Wherever a method is named below, the value is a machine-learned estimate of what it would give, not a calculation or measurement. Some random noise has been added.

When the Hf(0001)/ZrO2(210) (polar orthorhombic hafnia structure) junction incorporating an amount of Ti equivalent to 1.08 ML (remark: this method failed a lab check: a work of adhesion's change between two substrates) is treated with surrogate r2SCAN+rVV10, the work of separation (relaxed separated slabs minus the joined interface, per unit area, with the impurity on its preferred side) is about 2.7 J/m².
System: a film of Cu(111) on La2SiO5(100) (X1 oxyorthosilicate structure) with Cl at a dose of 6.7e14 cm^-2 at the interface (remark: this method failed a lab check: a work of adhesion's change between two substrates); functional: surrogate r2SCAN+rVV10; relaxed interfacial work of separation: 0.7 J/m².
The short answer is that the surrogate HSE06 binding energy (neutral pair relative to its separate neutral parts, positive if bound) for the Co interstitial next to one Se atom in place of a host O atom in rutile TiO2 is 0.50 eV.
For Cu(111) deposited over C at a coverage of 0.31 ML on SiO2(101) (α-cristobalite structure) (remark: not checked against measurements), the surrogate r2SCAN work of separation (relaxed separated slabs minus the joined interface, per unit area, with the impurity on its preferred side) is 0.1 J/m2.
For the incremental binding energy (separate cluster and interstitial minus the combined complex, all neutral) for the complex formed when the Zr_i defect joins the dopant-decorated vacancy In3V in Si, the surrogate HSE06 value is 1.9 eV.
The surrogate HSE06 data give the pair binding energy (neutral charge states, negative if unbound) for substitutional Se on the Sb site and the Cl_i defect side by side in GaSb as about 1.1 eV.
Estimated defect-pair binding energy (all species neutral, positive for attraction) for the nearest-neighbour configuration of the Cr_i defect and the In-on-Ge substitution in SiGe (F-43m) (surrogate HSE06): 1.7 eV.
In surrogate r2SCAN+rVV10, the separation energy per unit area (after relaxation, impurity kept on the side that minimizes the energy) associated with Ti-ended Ti2SC(0001) (211 MAX structure) coated with Cu(111), with 12.9 atoms/nm² of H at the boundary (remark: this method has passed no lab check, and failed one on pairs that react) is about 2.13 J/m².
Evaluating the defect binding energy (pair and separate parts all uncharged, positive means bound) for substitutional Zn on the Ge site immediately neighbouring the Mo_i defect in germanium with surrogate HSE06 gives 1.5 eV.
For an interface between La (fcc) and Ge(001) containing an interstitial N atom (remark: an idealized interface), the interfacial dopant segregation energy at the surrogate r2SCAN level of theory is -4.12 eV.
The surrogate HSE06 defect-pair binding energy (all species neutral, positive for attraction) for SiGe with a single vanadium interstitial sitting right next to Cu on the Si sublattice is about 2.3 eV.
With the surrogate r2SCAN+rVV10 functional, the work of separation (relaxed, with the impurity staying on whichever surface gives the lower energy) for the Ag(111)/Ni2Si(210) (Co2Si structure) stack with 11.3 atoms of F per square nanometre between the layers (remark: this method has passed no lab check, and failed one on pairs that react) works out to 0.76 J/m².
In surrogate HSE06, the neutral-pair binding energy associated with a complex of a single Pt interstitial and one vanadium atom in an interstitial position at nearest-neighbour separation in SiGe is 0.9 eV.
